ML-r2SCAN with spin–orbit coupling predicts that Tl<sub>8</sub>Sb<sub>7</sub>AsSe<sub>8</sub>O<sub>8</sub> in C2 has a conduction-electron spin splitting of 8 meV. ML-r2SCAN with spin–orbit coupling predicts that SrLu<sub>2</sub>F<sub>8</sub> in C2/m has a conduction-electron spin splitting of 0 meV. ML-r2SCAN with spin–orbit coupling predicts that Hg<sub>2</sub>SiO<sub>4</sub> in Fddd has a conduction-electron spin splitting of 0 meV. ML-r2SCAN with spin–orbit coupling gives Ac<sub>12</sub>Tb<sub>4</sub>Mo<sub>2</sub>Au<sub>2</sub>O<sub>33</sub> in P4/nmm a conduction-electron spin splitting of 0 meV. ML-r2SCAN with spin–orbit coupling gives Tl<sub>3</sub>LaY<sub>2</sub>Se<sub>6</sub> in C2/m a conduction-electron spin splitting of 0 meV. ML-r2SCAN with spin–orbit coupling gives Hf3Ti4SnI8N8 in Pmm2 a conduction-electron spin splitting of 0 meV. ML-r2SCAN with spin–orbit coupling predicts that CsUTaS6 in P312 has a conduction-electron spin splitting of 21 meV. ML-r2SCAN with spin–orbit coupling gives AgTlSO<sub>4</sub> in P6<sub>3</sub> a conduction-electron spin splitting of 0 meV.